Machine-learning estimates, not calculations

{"formula": "Immm LiC(101) on C2/m Ga4GeO8(001)", "xc": "ML-predicted r2SCAN+rVV10", "work of separation [J/m²]": 0.9}
{"formula": "Mn5Si3-type Ti5Si3(10-10)/orthorhombic CaCl2(010) stack", "xc": "ML-predicted r2SCAN+rVV10", "remark": "this method failed a lab check: work of separation", "work of separation [J/m²]": 1.1}
{"formula": "cubic CsF(100)/orthorhombic SiSe2(010) stack", "xc": "ML-predicted r2SCAN+rVV10", "work of separation [J/m²]": 0.2}
{"formula": "orthorhombic PtSi(101)/orthorhombic CaZrO3(100) stack", "xc": "ML-predicted r2SCAN+rVV10", "remark": "this method failed a lab check: work of separation", "work of separation [J/m²]": 1.4}
{"formula": "P4/mmm BaNb7O9(001) on I4/m Ti4O5(001)", "xc": "ML-predicted r2SCAN+rVV10", "work of separation [J/m²]": 1.4}
{"formula": "hexagonal NiAs(10-10)/2H delafossite AgAlO2(10-10) stack", "xc": "ML-predicted r2SCAN+rVV10", "remark": "this method failed a lab check: work of separation", "work of separation [J/m²]": 0.4}
{"formula": "orthorhombic Hf3AlN(001)/trigonal Ho2O2Se(0001) stack", "xc": "ML-predicted r2SCAN+rVV10", "remark": "this method failed a lab check: work of separation", "work of separation [J/m²]": 2.1}
{"formula": "orthorhombic CoB(110)/trigonal Ti2O(10-10) stack", "xc": "ML-predicted r2SCAN+rVV10", "work of separation [J/m²]": 5.5}
{"formula": "FeSi-type PdGa(111)/tetragonal CuAu(110) stack", "xc": "ML-predicted r2SCAN+rVV10", "work of separation [J/m²]": 2.7}
{"formula": "3C-Ag(111)/tetragonal ZrS(001) stack", "xc": "ML-predicted r2SCAN+rVV10", "work of separation [J/m²]": 0.9}
{"formula": "orthorhombic Pd7Se4(010)/cubic InP(110) stack", "xc": "ML-predicted r2SCAN+rVV10", "remark": "this method failed a lab check: work of separation", "work of separation [J/m²]": 1.5}
{"formula": "hexagonal close-packed Os(10-10)/CsCl-type TiRe(110) stack", "xc": "ML-predicted r2SCAN+rVV10", "work of separation [J/m²]": 6.3}
{"formula": "orthorhombic PtSi(011)/α-Ti2Se(010) stack", "xc": "ML-predicted r2SCAN+rVV10", "work of separation [J/m²]": 3}
{"formula": "Pm-3m BaNbO3(100) on C2/m CuAl(10-1)", "xc": "ML-predicted r2SCAN+rVV10", "work of separation [J/m²]": 1.8}
{"formula": "Pm-3m PdCu3(100) on Fm-3m Co2MnSn(111)", "xc": "ML-predicted r2SCAN+rVV10", "work of separation [J/m²]": 3.6}
{"formula": "hexagonal La(0001)/monoclinic SrNb2O6(101) stack", "xc": "ML-predicted r2SCAN+rVV10", "remark": "this method failed a lab check: work of separation", "work of separation [J/m²]": 1.8}